ML estimates for materials that may not exist

We ran ML-DFT-r2SCAN on Ag12Ga in No. 166 and found that its G-modulus is 26.6 GPa.

We ran ML-DFT-r2SCAN on amorphous 86.9Ta2O5-13.1HfO2 (mol%) (remark: a learned potential made the glass) and found that its static relative permittivity ε_r is 19.1.